Calculated results with some random noise added

Calculations on Li on Al's site next to Mg on Al's site in 2H-AlN with approximate HSE06 yield a 0/-1 charge-state transition energy above the VBM of 0.92 eV.

With approximate HSE06, we obtain for substitutional Ti on the Ga sublattice beside Ca in place of one Ga atom in β-Ga2O3 (C2/m) a binding energy at E_F = the conduction band's bottom of 0.08 eV.

With approximate r2SCAN, we obtain for mobile interstitial As in charge state -1 in GaN (wurtzite) (remark: In r2SCAN a form with the displaced host atom further from the guest, or the host further rearranged, lies up to 0.3 eV below the lowest compact form) an activation energy for migration (within the (0 0 1) plane) of 1.42 eV.

Calculations on a complex of C in place of one O atom and a C atom occupying an O site in monoclinic HfO2 with approximate HSE06 (remark: a level of C_O–C_O may be missing) yield a thermodynamic charge transition level (-2/-4) from the valence band of 4.28 eV.

With approximate HSE06, we obtain for the P_Si-O_i complex in 4H-SiC (P63mc) a binding energy when E_F lies at the conduction band's bottom of 0.85 eV.

Calculations on a single Hf atom replacing Si as a nearest neighbour of a single C atom replacing O in α-quartz SiO2 with approximate HSE06 (remark: C_O–Hf_Si(+4) can rearrange into a lower defect; C_O–Hf_Si(+4) has rearranged away from the named sites; C_O–Hf_Si(+4) may not be converged; the host may rearrange around C_O–Hf_Si(+4)) yield a binding energy of the pair in charge state +4 of 2.28 eV.

With approximate HSE06, we obtain for the Y_Ca-V_F pair in fluorite CaF2 an energy released by the reaction Y_Ca(+1) + v_F(+1) → Y_Ca–v_F(+2) of -0.51 eV.

With approximate r2SCAN, we obtain for Fe_i in charge state +1 in zinc-blende InP (unpaired electrons: 3) (remark: The search reached its limit of time before it had tried every likely hop, so a lower path is likelier than usual) an activation energy for migration (in all three dimensions) of 0.34 eV.

Calculations on a nearest-neighbor pair of a H_i interstitial and Pd at a Si site in diamond cubic Si with approximate HSE06 yield a binding energy of the -1 complex of 1.7 eV.

Calculations on Ta substituting for Hf and one Al atom in place of a host Hf atom side by side in Hf0.5Zr0.5O2 in hafnia's polar orthorhombic form, with Hf and Zr in alternate (001) planes with approximate HSE06 (remark: some electrons of Al_Hf–Ta_Hf(-4) may be the host's own; Al_Hf–Ta_Hf(-4) may not be converged) yield a CBM-referenced depth of ε(-2/-4) of 0.33 eV.

With approximate HSE06, we obtain for the Ti_Zr-V_Zr complex in monoclinic ZrO2 (P21/c) (remark: the host may rearrange around Ti_Zr–v_Zr(-2); Ti_Zr–v_Zr can rearrange into a lower defect) a transition level below conduction band (-2/-4) of 3.08 eV.

Calculations on the Ge_La-N_O complex in A-type La2O3 with approximate HSE06 (remark: the host may rearrange around Ge_La–N_O(-2); some electrons of Ge_La–N_O(-4) may be the host's own) yield a ε(-2/-4) above the valence band maximum of 5.46 eV.